Calculated results with some random noise added

[approximate DFT-HSE06] theta-Al2O3 in C2/m, interstitial H next to interstitial H: transition level (2-/0) above E_v = 5.02 eV
[approximate DFT-HSE06] 3C-SiC in F-43m, C on Si's site next to O on C's site: double donor level (+/2+) above E_v = 1.38 eV
[approximate DFT-HSE06] monoclinic zirconia in P21/c, O(i) defect: transition level (0/2+) above E_v = 1.32 eV
[approximate DFT-HSE06] hexagonal lanthanum oxide, nearest-neighbor Al(La)–H(i) pair: transition level (-/+) above E_v = 4.29 eV
[approximate DFT-HSE06] baddeleyite-type hafnium oxide, nearest-neighbor Sr(Hf)–Y(Hf) pair (remark: the host may rearrange around Sr_Hf–Y_Hf(0); the host may rearrange around Sr_Hf–Y_Hf(-1)): acceptor level (-/0) above E_v = 1.02 eV
[approximate DFT-HSE06] ordered Hf0.5Zr0.5O2 in Pc, nearest-neighbor La(Hf)–W(Hf) pair, ordered alloy structure (remark: some electrons of La_Hf–W_Hf(-4) may be the host's own): transition level (4-/2-) above E_v = 5.4 eV